Approximate values from a learned model for possibly hypothetical materials (not calculations):

We ran ML-r2SCAN+rVV10 on Sc2Sr2Sb2Se (space group I4/mmm, no. 139) and found that its optical absorption per unit volume of a small spherical particle in water between 700 and 1350 nm is 8.1 μm²/μm³.